Surrogate-model predictions for materials that may not exist:

According to ML-r2SCAN+rVV10 and r2SCAN, rhombohedral ordered Sr₀.₅Ca₀.₅Se (No. 166) has a binding energy of the electron polaron of 46 meV. At the ML-DFT-r2SCAN level, cubic Cd1 O4 Sr3 (No. 217) shows a binding energy of the electron polaron of 107 meV. At the ML-DFT-r2SCAN level, K4GeO4 (P21/c) shows a binding energy of the electron polaron of 138 meV. At the ML-DFT-r2SCAN level, triclinic Ca4 Hf1 N4 (No. 2) shows a binding energy of the electron polaron of 70 meV.